Surrogate-model predictions

ML-predicted r2SCAN predicts that diffusing F interstitials [+1] in α-quartz SiO2 has a migration barrier of 1.12 eV.